Surrogate-model predictions

Formula & Functional & W$_{sep}$ [J m-2] \\
\hline
Fm-3m Rh(100) on Pnma SrNbO3(010) & ML-predicted r2SCAN+rVV10 & 3.13 \\